ML estimates for possibly hypothetical materials (not calculations):

* intermetallic Er3V8Mn in R3m: ML-DFT-r2SCAN (remark: 4f levels left out) predicted band gap 0.00 eV